Q: What does ML-r2SCAN with HSE06 band edges give for Ho on Te's site in CuNTe in Pnma (in the growth that favours it most) (remark: further charges may be stable)?
A: The formation energy with the Fermi level at midgap is 3.5 eV.

Task: estimate the ML-r2SCAN+rVV10 with HSE06 band edges result for a hexagonal Ni3N(0001)/cubic C(100) stack (remark: this method failed a lab check).
Answer: electron Schottky barrier 4.4 eV

Q: What does ML-r2SCAN give for the amorphous SiO2/HfO2 interface modified by an oxide layer of 75 at.% Mo and 25 at.% Bi on a cation basis (remark: a learned potential made the glass; this method failed a lab check; the HfO2 is largely crystalline)?
A: The threshold voltage shift is -0.41 V.

Q: What does ML-r2SCAN with hybrid band edges give for amorphous Sc2Mg2O5 on InGaP2 (remark: a learned potential made the glass; this method failed a lab check)?
A: The CBM of Sc2Mg2O5 relative to InGaP2 is 1.9 eV.

Q: What does ML-HSE06 give for Pm on Sr's site in Li3SrGaSe4 in Pca21 (remark: further charges may be stable; 4f levels left out)?
A: The charge-state transition level (+/0) referenced to the VBM is 2.9 eV.

Q: What does ML-r2SCAN+rVV10 give for Cs2InCl5 in P4/mmm?
A: The mh is 2.4 m0.

Task: estimate the ML-r2SCAN result for Pd3Zn10 in Pmmm.
Answer: estimated energy gap 0.0 eV

Task: estimate the ML-r2SCAN+rVV10 with HSE06 band edges result for monolayer MoS2 on ZrSiTe (remark: this method failed a lab check).
Answer: electron Schottky barrier 0.8 eV

Task: estimate the ML-r2SCAN+rVV10 with HSE06 band edges result for a tetragonal YSi2(001)/rhombohedral TlSbTe2(0001) stack (remark: this method failed a lab check).
Answer: electron Schottky barrier 0.2 eV

Task: estimate the ML-HSE06 result for vanadyl selenite (VO(SeO3)) in P21/c.
Answer: ion-clamped dielectric constant 3.9

Task: estimate the ML-r2SCAN+U and HSE06 result for TiMn2O4 in I41/amd.
Answer: ion-clamped dielectric constant 4.3

Task: estimate the ML-r2SCAN on a learned potential's paths result for migration of the copper vacancy in CuGaAl2 in P4/mmm (path: the easiest).
Answer: migration energy barrier 1.0 eV

Task: estimate the ML-r2SCAN+rVV10 with HSE06 band edges result for C on O's site in P2O5 in Pnma (remark: further charges may be stable).
Answer: charge-state transition level (0/−) referenced to the VBM 4.4 eV

Task: estimate the ML-r2SCAN result for Ge3O8(10-11) surface in R-3.
Answer: ΔE_CO* (r2SCAN) -1.2 eV

Task: estimate the ML-r2SCAN+rVV10 result for ZnGe4(AsO4)6 in R-3.
Answer: bulk modulus B0 84 GPa

Task: estimate the ML-HSE06 result for the (110) surface of ScOS in Cmce (from the bulk band edges).
Answer: VBM depth below vacuum 5.0 eV